Estimated by a model fitted to DFT

ThN(100) [Fm-3m]/Ru2Si(001) [Pnma] interface; ML-predicted r2SCAN+rVV10; work of separation W_sep 2.86 J/m^2